Surrogate-model predictions

When a missing tin atom next to a vanadium interstitial in rutile SnO2 in P4_2/mnm, no. 136 is calculated with ML-HSE06 hybrid DFT, the binding energy of the complex (isolated defects minus complex) for (V_Sn–vanadium_i)⁻ from V_Sn³⁻ + vanadium_i²⁺ is 6.13 eV.
We ran ML-estimated HSE06 on Mg on Zr's site next to a vacancy of Hf in Hf0.5Zr0.5O2 in hafnia's polar orthorhombic form, with Hf and Zr in alternate (001) planes and found that its neutral binding energy is 1.5 eV.
When Na on Sc's site next to P on O's site in bixbyite Sc2O3 is calculated with surrogate HSE06 (remark: shallow levels aren't counted), the +3/+1 level relative to the VBM is 2.68 eV.
We ran surrogate HSE06 on the nearest-neighbour pair of an extra Li atom between lattice sites and Zn substituting for Ge in diamond-cubic Ge in Fd-3m and found that its charge-conserving binding energy for Zn_Ge(-2) + Li_i(+1) → Zn_Ge–Li_i(-1) is 0.71 eV.
When substitutional arsenic on the silicon sublattice paired with nickel at a carbon site in 4H-SiC in P63mc is calculated with ML-HSE06 (remark: shallow levels aren't counted), the 0/-1 level relative to the VBM is 2.2 eV.
When interstitial Be next to interstitial F in zinc-blende ZnTe is calculated with ML-predicted HSE06, the energy gain upon Be_i(0) + F_i(-1) → Be_i–F_i(-1) is 0.28 eV.
We ran estimated HSE06 on Be occupying one Ga site with a single Ag atom replacing Ga as its nearest neighbour in monoclinic Ga2O3 and found that its fixed-charge binding energy (q = -2) is 0.07 eV.
When a vacancy left by a missing Hf atom and one Al atom in place of a host Hf atom on neighbouring sites in polar orthorhombic HfO2 is calculated with ML-HSE06, the binding energy (positive if they attract) (between neutral defects) is 1.16 eV.
We ran estimated r2SCAN on As_i carrying total charge +5 in wurtzite GaN and found that its activation energy for migration is 1.92 eV.
We ran ML-estimated HSE06 on one Nb atom in place of a host Zn atom directly beside Mo at a site normally held by Zn in wurtzite ZnO in P63mc and found that its stabilization energy of the pair in Mo_Zn(+1) + Nb_Zn(+1) → Mo_Zn–Nb_Zn(+2) is -0.2 eV.
We ran estimated HSE06 on the Ag_Ga-F_O complex in InGaZnO4 in P2/m (an ordered alloy) and found that its binding energy (positive if they attract) (Ag_Ga(-2) + F_O(+1) → Ag_Ga–F_O(-1)) is 1.3 eV.
When interstitial Mn paired with a N_i interstitial in silicon is calculated with ML-estimated HSE06, the E_B (neutral) is 2.47 eV.
When the O_S-Cu_i complex in 2H-MoS2 is calculated with ML-predicted HSE06, the binding energy (positive if they attract) (O_S(0) + Cu_i(0) → O_S–Cu_i(0)) is 0.23 eV.
When Ca substituting for In directly beside the Sc_In substitutional defect in bixbyite In2O3 in Ia-3 is calculated with surrogate HSE06, the pair binding energy for a Fermi level at mid-gap is 0.06 eV.
When interstitial cobalt next to a nitrogen interstitial in wurtzite AlN is calculated with estimated HSE06 (remark: shallow levels aren't counted), the ε(+2/+1) − E_V is 1.34 eV.
We ran ML-HSE06 on Zr at a site normally held by W paired with Lu substituting for W at nearest-neighbour distance in tungstenite (WS2) in P63/mmc and found that its binding energy associated with Lu_W(-1) + Zr_W(-1) → Lu_W–Zr_W(-2) is -0.38 eV.
We ran surrogate HSE06 on substitutional calcium on the aluminum sublattice paired with selenium replacing an oxygen atom in alpha-Al2O3 in R-3c (remark: shallow levels aren't counted) and found that its transition level above valence band (+1/0) is 2.04 eV.
We ran ML-HSE06 on one B atom in place of a host Ge atom directly beside a single Zn atom replacing Ge in quartz-type GeO2 and found that its reaction energy gain for B_Ge(0) + Zn_Ge(+1) → B_Ge–Zn_Ge(+1) is 1.37 eV.
We ran surrogate HSE06 on a Sb_Zn substitution paired with interstitial Li in sphalerite (ZnS) and found that its binding energy (positive if they attract) (between neutral defects) is 1.68 eV.
We ran ML-HSE06 on the nearest-neighbour configuration of the P_O substitutional defect and Zn occupying one Zr site in zircon, ZrSiO4 and found that its energy gain upon P_O(-1) + Zn_Zr(-2) → P_O–Zn_Zr(-3) is -0.18 eV.
When a nearest-neighbor pair of Ta at a Ga site and Si at an As site in zinc-blende GaAs in F-43m is calculated with ML-HSE06, the energy lowering upon pairing, Si_As(-1) + Ta_Ga(+1) → Si_As–Ta_Ga(0) is 0.45 eV.
When the +2 state of the C_O-V_O pair in tetragonal ZrO2 is calculated with ML-predicted r2SCAN, the rate-limiting migration barrier is 1.3 eV.
When Ta on the Ce site beside Cl in place of one O atom in fluorite CeO2 is calculated with ML-predicted HSE06, the E_B (neutral) is 0.9 eV.
When hafnium at a cadmium site beside arsenic replacing a tellurium atom in zinc-blende CdTe in F-43m is calculated with estimated HSE06, the binding energy of the neutral pair is 2.21 eV.
When Nb on Si's site next to interstitial Si in sinoite (Si2N2O) is calculated with ML-estimated HSE06, the E_B (neutral) is 1.56 eV.
When a nearest-neighbor pair of a Ge vacancy and substitutional W on the Ge sublattice in zinc-blende SiGe (an ordered alloy) is calculated with estimated HSE06 (remark: shallow levels aren't counted), the transition level above valence band (0/-1) is 0.71 eV.
When Cu on Mg's site next to Sn on Mg's site in rock-salt MgO is calculated with estimated HSE06, the binding energy with pair and constituents neutral is 1.55 eV.